These calculated values have been blurred a little, so none is exact.

System: the VP/SiGe(110) interface (remark: this method failed its lab check); functional: approximate r2SCAN with HSE06 band edges; hole Schottky barrier: 0.85 eV.
The table lists the approximate DFT (r2SCAN) energy at the top of the highest solute-atom jump for Mg migration by the vacancy mechanism in W (Im-3m, bcc, on W's site, paired with a vacancy of W) as about 0.63 eV.
Here the valence band offset (Al<sub>0.75</sub>Ga<sub>0.25</sub>As<sub>0.25</sub>Sb<sub>0.75</sub> relative to Al<sub>0.25</sub>Ga<sub>0.75</sub>As<sub>0.375</sub>Sb<sub>0.625</sub>) for the Al<sub>0.75</sub>Ga<sub>0.25</sub>As<sub>0.25</sub>Sb<sub>0.75</sub>/Al<sub>0.25</sub>Ga<sub>0.75</sub>As<sub>0.375</sub>Sb<sub>0.625</sub> heterojunction grown on InP(110) is given by approximate HSE06+SOC as -0.27 eV.
Next is oxygen substituted for arsenic at the interface of In<sub>0.5</sub>Al<sub>0.5</sub>As grown on In<sub>0.5</sub>Ga<sub>0.5</sub>As(001) (impurity sheet density 1.44×10¹⁴ cm⁻²), where approximate hybrid DFT (HSE06) puts the interfacial segregation energy relative to bulk In<sub>0.5</sub>Ga<sub>0.5</sub>As at -1.0 eV.
Approximate DFT (r2SCAN) | Mn<sub>i</sub> diffusion in zinc sulfide (No. 216, zinc-blende, q = +2, unpaired electrons: 5) | migration barrier in all three dimensions | about 0.98 eV
If you need the metastable charge-state transition level (0/−1) referenced to the VBM for a Ga<sub>Al</sub>-Cu<sub>i</sub> pair in α-alumina (remark: the host may rearrange around Ga_Al–Cu_i(-1)), approximate hybrid DFT (HSE06) gives about 5.75 eV.
With exchange and correlation described by approximate DFT (r2SCAN), the charge-state transition level (−1/−2) referenced to the VBM for an In<sub>Hf</sub>-Nb<sub>Hf</sub> pair in baddeleyite-type hafnium oxide is about 3.68 eV.
Checked the approximate r2SCAN+rVV10 with HSE06 band edges valence band offset (MoO<sub>3</sub> relative to SnS<sub>2</sub>) for a vertical SnS<sub>2</sub>/MoO<sub>3</sub> heterostructure of monolayers (remark: this method failed a lab check: barrier for holes) and got -1.96 eV.
The approximate hybrid DFT (HSE06) value of the association energy for (B<sub>N</sub>–Mg<sub>B</sub>) (q = 0) from B<sub>N</sub> (q = 0) + Mg<sub>B</sub> (q = 0) (isolated defects minus complex) for B on N's site next to Mg on B's site in h-BN (P63/mmc) is 2.84 eV.
Turning to Pb in place of Ge or Si at the interface of Ge on Si(111) (1.95×10¹⁴ per cm²), the approximate DFT (r2SCAN) energy change on moving the impurity from the main interface site to a substitutional site in the germanium interior amounts to 0.07 eV.
In the approximate r2SCAN with HSE06 band edges description of the YIr<sub>2</sub>/Si(110) interface (remark: this method failed its lab check), the hole Schottky barrier is about 0.64 eV.
For a vertical MoSe<sub>2</sub>/PtSe<sub>2</sub> heterostructure of monolayers (remark: this method failed a lab check: barrier for holes), the valence band offset (PtSe<sub>2</sub> relative to MoSe<sub>2</sub>) expected from approximate r2SCAN+rVV10 with HSE06 band edges is about -0.35 eV.
The approximate r2SCAN+rVV10 work of separation for an α-Al(111)/hexagonal perovskite Ba<sub>5</sub>Ta<sub>4</sub>O<sub>15</sub>(0001) junction (remark: this method failed a lab check: work of separation) is about 0.52 J m-2.
Turning to carbon substituted for arsenic at the interface of Al<sub>0.25</sub>Ga<sub>0.75</sub>As grown on GaAs(001) (impurity sheet density 1.56×10¹⁴ cm⁻²), the approximate DFT (r2SCAN) interfacial segregation energy relative to bulk Al<sub>0.25</sub>Ga<sub>0.75</sub>As amounts to about -0.07 eV.
For a Mg<sub>Al</sub>-N<sub>O</sub> pair in α-alumina, we find the approximate PBE0 association energy for (Mg<sub>Al</sub>–N<sub>O</sub>) (q = +3) from Mg<sub>Al</sub> (q = 0) + N<sub>O</sub> (q = +3) (isolated defects minus complex) to be about 2.4 eV.
Our approximate hybrid DFT (HSE06) estimate of the migration barrier in all three dimensions for Na<sub>i</sub> diffusion in lithium tantalate (No. 161, rhombohedral, q = +1) is 2.64 eV.
